Machine-learning estimates, not calculations

[ML-predicted HSE06] wurtzite GaN, complex of zirconium replacing a gallium atom and an extra, interstitial gallium atom: binding energy (positive if they attract) (Zr_Ga(+1) + Ga_i(+3) → Zr_Ga–Ga_i(+4)) = -0.98 eV
[ML-HSE06] m-HfO2, first-neighbour pair formed by a single Be atom replacing Hf and one Hf atom in place of a host O atom (remark: shallow levels aren't counted): transition level for +5/+4 relative to the VBM = 0.29 eV
[ML-predicted r2SCAN] CaF2 (Fm-3m), vacancy-assisted S on F sites (with V_F) carrying total charge -2, fluorite-type: activation energy for migration = 2.87 eV
[surrogate HSE06] α-SnO (P4/nmm), Mg occupying one Sn site and Cd substituting for Sn side by side: binding energy (positive if they attract) (between neutral defects) = 0.2 eV
[ML-predicted HSE06] zinc-blende GaP, substitutional Sn on the Ga site next to interstitial Ni: binding energy of the complex formed via Sn_Ga(+1) + Ni_i(0) → Sn_Ga–Ni_i(+1) = 0.05 eV
[surrogate r2SCAN] Si (Fd-3m), Sb in interstitial configuration in the +3 charge state, diamond-cubic: migration barrier = 1.53 eV
[surrogate HSE06] HfZrO4 (Pc), nearest-neighbour pair of one As atom in place of a host Zr atom and F at a site normally held by O, an ordered alloy (remark: shallow levels aren't counted): thermodynamic +2/0 level above the valence band = 3.24 eV
[ML-HSE06] 4H-SiC, O on the Si site beside Bi replacing a Si atom: binding energy with pair and constituents neutral = 1.34 eV
[estimated HSE06] crystalline InGaZnO4, with Ga and Zn ordered in rows, Na_Zn-Ta_Zn complex: binding energy when E_F lies at the conduction band's bottom = 0.59 eV
[ML-HSE06] 2H-WSe2, Lu on W's site next to Sc on W's site (remark: shallow levels aren't counted): -2/-3 level, VBM-referenced = 1.18 eV
[estimated HSE06] BeO (P63mc), -2 state of Sr on Be moving with a neighbouring V_Be, wurtzite: activation energy for migration = 2.48 eV
[ML-estimated HSE06] 2H-WS2 (P63/mmc), B on W's site next to Sn on W's site: binding energy of the 0 complex = 0.57 eV
[ML-HSE06] wurtzite AlN, Fe-on-Al substitution as a nearest neighbour of interstitial Li (remark: shallow levels aren't counted): 0/-1 level, VBM-referenced = 5.52 eV
[ML-HSE06] molybdenite (MoS2) (P63/mmc), Be substituting for Mo next to an extra, interstitial Fe atom: binding energy (positive if they attract) (between neutral defects) = 3.25 eV
[ML-estimated HSE06] β-Ga2O3 (C2/m), Cu_i interstitial beside a Si atom occupying a Ga site: binding energy (attraction positive) for Si_Ga(+1) + Cu_i(+1) → Si_Ga–Cu_i(+2) = -0.27 eV
[ML-predicted r2SCAN] hexagonal La2O3, vacancy-mediated Cl_O (V_O partner) carrying total charge +3: migration barrier = 0.85 eV